crystal & functional & remark & work per unit area to separate the interface into two free surfaces [J m-2] \\
\hline
film of Ti$_{5}$Si$_{3}$ (10$\bar{1}$0) [P6$_{3}$/mcm] on Cs$_{2}$O (0001) [R$\bar{3}$m] & ML-r2SCAN+rVV10 & this method failed a lab check & 0.5 \\